Machine-learning estimates, not calculations

compound; theory; remark; work of separation [J/m²]
SrIn2O4(100) covered by BAs(111)A; ML-estimated r2SCAN+rVV10; -; 3.03
AlF3(01-12) covered by PtTe2(0001); ML-estimated r2SCAN+rVV10; this method failed a lab check: work of separation; 0.21
Pnma Ni2Ge(100) on P4/mbm Nb3Si2(111); ML-estimated r2SCAN+rVV10; -; 3.57
Nb2AlC(0001) covered by HoTl(100); ML-estimated r2SCAN+rVV10; -; 3.51